{"compound": "hexagonal Mo2MnFe3(10-10) surface", "space_group": "P6_3/mmc", "method": "ML-RPBE", "CO adsorption energy using the revised PBE functional of Hammer, Hansen and Nørskov [eV]": -1.95}
{"compound": "trigonal Ti5Sn4O2(11-20) surface", "space_group": "P-3m1", "method": "ML-BEEF-vdW, on RPBE's structures", "BEEF-vdW hydrogen adsorption energy E_ads [eV]": -0.51}
{"compound": "tetragonal La2MgBi(111) surface", "space_group": "P4/mmm", "method": "ML-RPBE", "H adsorption energy (RPBE) [eV]": -0.70}
{"compound": "Ti3Al4Zn", "space_group": "R-3m", "system": "(11-20) surface", "method": "ML-r2SCAN meta-GGA", "ΔE_O* (r2SCAN) [eV]": -2.66}